Task: estimate the ML-r2SCAN result for amorphous Si94Sr6 oxynitride with 15% N (remark: a learned potential made the glass).
Answer: predicted gap with tail states 3.79 eV

Q: What does ML-r2SCAN give for paired Nd-on-Ni and Ni-on-Nd antisites in Ni<sub>2</sub>Nd<sub>5</sub>Sb [I4/mcm, #140] (charge: 0)?
A: The formation energy of a close antisite pair is 2.29 eV.

Task: estimate the ML-r²SCAN+rVV10 result for RhTbAs<sub>2</sub> [Pnma, #62].
Answer: compression modulus 120 GPa

Task: estimate the ML-r²SCAN+rVV10 result for Ca2Ga2O2S3 [P-3m1] (remark: without LO-TO splitting).
Answer: highest-frequency Γ mode without LO–TO splitting 780 1/cm

Q: What does ML-r2SCAN give for the (001) surface of CsAuSn3 [I4mm]?
A: The energy of hydrogen adsorption with the regularized-restored SCAN (r²SCAN) functional is 0.04 eV.

Task: estimate the ML-r²SCAN+rVV10 with HSE06 band edges result for Au(001) on a scheelite-type BaWO<sub>4</sub>(001) substrate.
Answer: n-SBH 2.79 eV

Q: What does ML-r2SCAN give for Tl<sub>3</sub>Cu/a-ZrO<sub>2</sub> (remark: a learned potential made the glass; this method failed a lab check)?
A: The effective metal work function is 3.92 eV.

Q: What does ML-r2SCAN give for the (001) Ta<sub>12</sub>ScGd<sub>3</sub>O<sub>36</sub> surface [Cm, #8]?
A: The E<sub>surf</sub> is 1.19 J/m2.

Task: estimate the ML-r2SCAN result for GaAu<sub>2</sub>Y<sub>4</sub> [Cmmm, #65].
Answer: unscreened plasma frequency 2.83 eV

Task: estimate the ML-r²SCAN with HSE06 band edges result for C on O's site in SrBe(OH)4 [I41/acd] (in the growth that favours it most) (remark: further charges may be stable).
Answer: ΔH<sub>f</sub> (E<sub>F</sub> = E<sub>VBM</sub> + E<sub>g</sub>/2) 4.99 eV

Q: What does ML-DD-RSH-CAM give for a substitutional As impurity at the Se site (As<sub>Se</sub>) in Sr<sub>2</sub>GeSe<sub>4</sub> [P2<sub>1</sub>/m, #11] (remark: further charges may be stable)?
A: The (+1/0) CTL above the VBM is 1.11 eV.

Task: estimate the ML-r2SCAN result for Cu<sub>5</sub>Pd<sub>4</sub>Rh [P4/mmm, #123].
Answer: formation energy per atom -0.06 eV per atom